Rough figures, taken from calculations and perturbed at random

crystal, space group, case, theory, remark, result
SiC, -, "Se_Si–V_Si pair with charge +1, 4H, unpaired electrons: 1", approximate HSE06, -, migration barrier (within the (0 0 1) plane) 6.77 eV
La2O3, P-3m1, "interstitial Hf atom with charge +2, hexagonal, unpaired electrons: 2", approximate r2SCAN, "The lowest form's or the saddle's largest moves, in the smaller cell and then in HSE06, add up to over 0.8 Å, so HSE06's value is less sure", kinetic barrier to long-range diffusion (within the (0 0 1) plane) 2.42 eV